1. CsK2AuO2 (Pnma), neutral O vacancy, O-rich: ML-DFT (r2SCAN) defect formation energy 3.34 eV
2. BaFe2GeSe6 (P32), neutral Fe vacancy, Fe-rich: ML-r2SCAN+rVV10 defect formation energy 1.98 eV